Predictions of a model fitted to DFT for real and hypothetical materials.

[ML-r²SCAN] HoHSe (#187): electron polaron stabilization energy = 23 meV